Predictions of a model fitted to DFT for known or invented materials (not first-principles results).

InFe3Si3O12 (space group Pna2_1, no. 33) by ML-r2SCAN => electron effective mass 33 m_e
Sc2SnO (0001) (space group P6_3/mmc, no. 194) by ML-r2SCAN+rVV10 => work function 4.30 eV
Ti3Pt (space group P6_3/mmc, no. 194), Ti_Pt–Pt_Ti double antisite, charge: 0 by ML-r2SCAN => energy to exchange two nearby atoms 1.53 eV
CeRhTi4Si2 (space group P3m1, no. 156) by ML-r2SCAN => plasma energy in r2SCAN 2.17 eV
La(SH)2Br (space group P2_1/m, no. 11) by ML-r2SCAN => electron effective mass 1.42 m_e
YTa2B6C3 (space group P6/mmm), (0001) surface by ML-r2SCAN => work function 3.14 eV
ordered Cs0.5K1.5Se (401) (space group C2/m, no. 12) by ML-r2SCAN => surface energy 0.20 J/m2
ZnAs2 (space group I4122), (110) surface, from the bulk band edges by ML-r2SCAN+rVV10 => ionization potential 4.71 eV
MgS/In0.1875Ga0.8125As0.875P0.125 heterojunction grown on GaAs(001) by ML-HSE06+SOC (remark: this method failed a lab check) => hole barrier from the first layer into the second -2.42 eV
Y70Ga13Ge11As6 glass by ML-r2SCAN+rVV10 (remark: a learned potential made the glass) => density 4.91 g/cm³
HfV2O5 (space group C2/m, no. 12) by ML-r2SCAN+U => predicted band gap 1.15 eV
amorphous Te58Si21Se21 by an ML model of a learned potential => density 4.44 g/cm³
Mg2MoS4 (space group I-42m, no. 121) by ML-r2SCAN+rVV10 => electron effective mass 2.04 m_e
FeBi (space group P6_3/mmc, no. 194) by ML-PBEsol => resistivity at 300 K 32.1 μΩ cm
Sb3Ta/amorphous HfSiO4 gate stack by ML-r2SCAN (remark: a learned potential made the glass) => unrelaxed work of separation 0.16 J/m²
Ti3Pd5 on AlGaN2(0001) by ML-r2SCAN with HSE06 band edges (remark: this method failed a lab check) => electron barrier 1.28 eV
amorphous Hf0.54Zr0.35Si0.06Ta0.05O0.64N0.92 by ML-r2SCAN+rVV10 (remark: a learned potential made the glass) => density 8.16 g/cm³
Sb(0001) on Fe2P-type Pd2Si(10−11) by ML-r2SCAN+rVV10 (remark: this method failed a lab check) => work of separation 1.15 J/m²
La2InSn9 (space group P4/mmm, no. 123) by ML-r2SCAN => resistivity at 300 K 43.8 μΩ cm
Cd16S15I (110) (space group I-43m, no. 217) by ML-r2SCAN => surface energy 0.42 J/m2
Mn3CuAuSe4S (space group Cm) by ML-r2SCAN => predicted band gap 0.00 eV
SrNiRuGe2 (space group P4/nmm, no. 129), Ni_Ru–Ru_Ni double antisite, charge: 0 by ML-r2SCAN => energy to exchange two nearby atoms 0.22 eV
V5Si2 (space group P4_12_12, no. 92) by ML-r2SCAN => bulk modulus 197 GPa
Bi12GeO20 (space group I23), interstitial Zn by an ML model of the study of a defect (r2SCAN, against HSE06's band edges) (remark: further charges may be stable) => defect's formation energy in mid-gap, under the growth that favours it 1.54 eV
β-Al0.25In0.5Ga1.25O3/β-Al1.5In0.5O3 on β-Ga2O3(−201) by an ML model of a dielectric-dependent hybrid+SOC (remark: this method failed a lab check) => electron barrier from the first layer into the second 1.04 eV
KSnCl3 (space group Pmm2, no. 25), Sn_K–K_Sn double antisite, charge: 0 by ML-r2SCAN+rVV10 => energy to exchange two nearby atoms 0.59 eV
SmBi2O4I (space group P4/mmm, no. 123) by ML-r2SCAN (remark: without LO-TO splitting) => highest zone-center phonon 520 cm-1
Ce2HfTe3O3 (space group P2_13, no. 198) by ML-r2SCAN => hole mass 1.54 m_e
LiFeB2O5 (space group P-1) by ML-HSE06, on the structure from r2SCAN+U => electronic permittivity 3.34
Mg2RuGa3 (010) (space group Cmcm, no. 63) by ML-r2SCAN => surface energy 1.07 J/m2
amorphous B2O3–SiO2–La2O3–ZrO2 (34.8 mol% B2O3, 46.8 mol% SiO2, 7.1 mol% La2O3, 11.3 mol% ZrO2) by ML-r2SCAN+rVV10 (remark: a learned potential made the glass) => Young's modulus 51.2 GPa
Cu(001) on Na2O(110) (antifluorite structure) by ML-r2SCAN+rVV10 with HSE06 band edges => electron barrier 0.82 eV